ML-r2SCAN+D3 predicts that amorphous Ga25Sb12As11Se52 (remark: a learned potential made the glass) has a formation energy E_f of -0.4 eV per atom.

ML-r2SCAN+D3 gives Si58Sb23Se19 glass (remark: a learned potential made the glass) a formation energy E_f of -0.1 eV per atom.